Predictions of a model fitted to DFT for real and hypothetical materials (not calculations):

We ran ML-r2SCAN on orthorhombic Al5Ga3Mg5Ni (space group No. 24) and found that its elastic stiffness constant C33 is 112 GPa.
When tetragonal B2Nb2Ru5W (space group No. 127) is calculated with ML-r2SCAN, the CIELAB lightness L* is 80.9.
When trigonal InO6TeY (space group No. 163) is calculated with ML-r2SCAN, the valence-band density-of-states effective mass is 14.2 m_0.
We ran ML-r2SCAN on monoclinic FLa2O5P (space group No. 14) and found that its elastic stiffness constant C13 is 79 GPa.